Room-temperature ML-estimated lattice parameter a of RbCu4Sb2 [R-3m]: 3.650 ångströms
Quick answer: Sb4N3Cl11 (R3) has a room-temperature ML-estimated lattice constant a of 9.86 ångströms.